Estimates for ideal, clean interfaces

At the estimated r2SCAN+rVV10 level, Cu$_3$Au(111) with a Mo(111) overlayer shows a work of separation (WoS) of 3.39 J/m². According to estimated r2SCAN+rVV10, Ta$_2$Ni(101) with a WSi$_2$(101) overlayer has a work of separation (WoS) of 4.61 J/m². At the estimated r2SCAN+rVV10 level, t-ZrO$_2$(001) with a SmSF(001) overlayer shows a work of separation (WoS) of 0.9 J/m². According to estimated r2SCAN+rVV10, Pbam Ru5Si3(010) on P63/mmc Ru(10-10) has a work of separation (WoS) of 4.8 J/m². At the estimated r2SCAN+rVV10 level, Te(10-10) with a Ti$_5$Te$_4$(110) overlayer (remark: this method failed a lab check: work of separation) shows a work of separation (WoS) of 0.5 J/m². At the estimated r2SCAN+rVV10 level, wurtzite CuI(10-10) with a BaNb$_7$O$_9$(001) overlayer (remark: this method failed a lab check: work of separation) shows a work of separation (WoS) of 0.63 J/m². At the estimated r2SCAN+rVV10 level, Pnma PtGe(011) on P-3m1 SiTe2(10-10) shows a work of separation (WoS) of 0.79 J/m². At the estimated r2SCAN+rVV10 level, Ce(111)/Mo-terminated MoB$_2$(0001) (rhombohedral MoB$_2$ type) (remark: this method has passed no lab check, and failed one on pairs that react) shows an interfacial cleavage energy of 3.36 J/m².